According to ML-r²SCAN, the W/β-Ga₂O₃(010) interface has an interfacial energy γ of 2.02 J m-2.

According to ML-r²SCAN+rVV10, BaHCl₃ (P4₂/nmc) has a ΔEf of -2.02 eV/atom.